# ML estimates for possibly hypothetical materials (not simulated directly)

We ran ML-DFT (r2SCAN) on the (011) face of Bi₈Ir₃Pb₁₆O₄₅ (bismuth iridium lead oxide) (space group P1) and found that its ionization potential is 4.99 eV. When the C₁₁H₉N₃O₂ (101) surface (space group P2₁) is calculated with ML-DFT (r2SCAN), the ionization potential is 5.64 eV. When the (001) face of CaMgZn₂Te₄ (calcium magnesium zinc telluride) (space group I4̄2m) is calculated with ML-r²SCAN+rVV10, the ionization potential is 5.91 eV. When the (0001) surface of Rb2BaS2 (space group P-3m1) is calculated with ML-DFT (r2SCAN), the ionization potential is 2.18 eV. When the (111) face of NaY₂RuO₆ (sodium yttrium ruthenium oxide) (space group P2₁/c) is calculated with ML-DFT (r2SCAN), the ionization potential is 5.29 eV. When the (010) surface of Zn3Mo2TeO12 (space group P2/c) is calculated with ML-DFT (r2SCAN), the ionization potential is 7.67 eV. We ran ML-DFT (r2SCAN) on the (10-2) surface of Na2RbF4 (space group P21/c) and found that its ionization potential is 6.61 eV. When the Sn₄O(PO₄)₂ (100) surface (space group P2₁/c) is calculated with ML-DFT (r2SCAN), the ionization potential is 5.92 eV. We ran ML-DFT (r2SCAN) on the NaSrZrTaO₆ (100) surface (space group Aem2) and found that its ionization potential is 5.11 eV. When the NaTh₆Zr₃Sc₃N₁₈ (111) surface (space group P1̄) is calculated with ML-DFT (r2SCAN), the ionization potential is 3.91 eV. We ran ML-DFT (r2SCAN) on the SiSe₂ (411) surface (space group Pbca) and found that its ionization potential is 5.97 eV. When the (100) face of SrHo₂Te₄ (strontium holmium telluride) (space group Pnma) is calculated with ML-r²SCAN+rVV10 (remark: 4f levels left out), the ionization potential is 4.81 eV. We ran ML-r²SCAN+rVV10 on the ordered Mg₀.₅Zn₀.₅S (110) surface (space group Pna2₁) and found that its ionization potential is 6.57 eV. When the (110) surface of Mg2ZnS3 (space group Cmc21) is calculated with ML-DFT (r2SCAN), the ionization potential is 6.78 eV. We ran ML-r²SCAN+D4 on the (210) face of SrI₂ (strontium iodide) (space group Pnnm) and found that its ionization potential is 6.50 eV. When the (110) face of RbCuTe (rubidium copper telluride) (space group P2₁3) is calculated with ML-r²SCAN+rVV10, the ionization potential is 3.09 eV.